Estimated by a model fitted to DFT

Crystal	Theory	Remark	Work of separation [J/m²]
MgTiO$_3$(0001) with a Hf(0001) overlayer	ML-r2SCAN+rVV10	this method failed a lab check: work of separation	2.27
SrMg(111) with a BaAg$_5$(0001) overlayer	ML-r2SCAN+rVV10	-	1.87
MgSiN$_2$(010) with a VRh$_3$(110) overlayer	ML-r2SCAN+rVV10	this method failed a lab check: work of separation	2.52
NdGaO$_3$(110) with a Fe$_4$N(111) overlayer	ML-r2SCAN+rVV10	this method failed a lab check: work of separation	2.15
C2/m TaSb2(20-1) on I4/mmm Cs2HgO2(110)	ML-r2SCAN+rVV10	this method failed a lab check: work of separation	0.42
CuCl(100) with a LiTl(100) overlayer	ML-r2SCAN+rVV10	this method failed a lab check: work of separation	1.42
P63/mmc Mg(0001) on P63/mmc Dy(10-10)	ML-r2SCAN+rVV10	-	1.54
CeO$_2$(110) with a Sr$_2$B$_2$O$_5$(001) overlayer	ML-r2SCAN+rVV10	-	1.92
NiTe$_2$(0001) with a NbSe$_2$(0001) overlayer	ML-r2SCAN+rVV10	-	0.44
Pm-3m HoTl(110) on Pm-3m HoHg(100)	ML-r2SCAN+rVV10	-	2.21
RuAl$_2$(101) with a Pt(111) overlayer	ML-r2SCAN+rVV10	this method failed a lab check: work of separation	4.86
GaSb(111)A with a RbNdSe$_2$(0001) overlayer	ML-r2SCAN+rVV10	-	0.33
Fdd2 PtF₄(010) on top of P6₃/mmc BaNiO₃(101̄0)	ML-r2SCAN+rVV10	-	1.1
InGaAs$_2$(100) [zincblende (110)] with an IrO$_2$(101) overlayer	ML-r2SCAN+rVV10	this method failed a lab check: work of separation	1.55
AgScSe$_2$(10-10) with a Hf$_5$Si$_3$(0001) overlayer	ML-r2SCAN+rVV10	this method failed a lab check: work of separation	2.38
CrB(010) with a PdCu$_3$(100) overlayer	ML-r2SCAN+rVV10	-	3.69